Estimated by a model fitted to DFT

surrogate r2SCAN+rVV10 predicts that orthorhombic PtGe(001) with a WC-type MoP(10-10) overlayer has a work of separation of 1.98 J/m². surrogate r2SCAN+rVV10 predicts that cubic TiIr3(110) with a L10 MnPt(110) overlayer has a work of separation of 4.61 J/m². surrogate r2SCAN+rVV10 predicts that P-43m Cu3VS4(110) on Immm Na2PtO2(011) has a work of separation of 0.88 J/m². surrogate r2SCAN+rVV10 predicts that tetragonal W5Si3(110) with a tetragonal Mo5Ge3(110) overlayer has a work of separation of 5.05 J/m². surrogate r2SCAN+rVV10 gives half-Heusler YNiSb(100) with a cubic PbTe(110) overlayer a work of separation of 1.18 J/m². surrogate r2SCAN+rVV10 predicts that oP10-CrB4(001) with a CrB-type NiB(110) overlayer has a work of separation of 3.72 J/m². surrogate r2SCAN+rVV10 predicts that tetragonal TiAl(101) with a hexagonal YGa2(10-11) overlayer has a work of separation of 2.59 J/m². surrogate r2SCAN+rVV10 gives P63/mmc Tl(10-11) on Pnma NiSi(011) a work of separation of 1.43 J/m². surrogate r2SCAN+rVV10 predicts that P2/c ScNbO4(010) on I4/mmm Ba2ZrS4(001) has a work of separation of 1.17 J/m². surrogate r2SCAN+rVV10 predicts that the Al(001)/Zr-ended SrZrO3(101) interface (remark: this method failed a lab check: a work of adhesion's change between two substrates) has a work of separation of 1.43 J/m². surrogate r2SCAN+rVV10 predicts that tetragonal Mo2B(211) with a hexagonal LiPd(10-10) overlayer has a work of separation of 3.69 J/m². surrogate r2SCAN+rVV10 predicts that cubic Ge(100) with a cubic SrTiO3(110) overlayer has a work of separation of 0.98 J/m². surrogate r2SCAN+rVV10 predicts that P-62m TaN(10-11) on P-31m BaSb2O6(10-12) (remark: this method failed a lab check: work of separation) has a work of separation of 2.84 J/m². surrogate r2SCAN+rVV10 gives cubic GaAs(110) with a bcc Na(110) overlayer (remark: this method failed a lab check: work of separation) a work of separation of 1.05 J/m². surrogate r2SCAN+rVV10 predicts that R-3m PtCoO2(01-12) on Imma Zn2SnO4(100) [spinel (110)] (remark: this method failed a lab check: work of separation) has a work of separation of 1.5 J/m². surrogate r2SCAN+rVV10 predicts that rhombohedral InSe(0001) with a tetragonal Ti5Se4(110) overlayer (remark: this method failed a lab check: work of separation) has a work of separation of 0.36 J/m².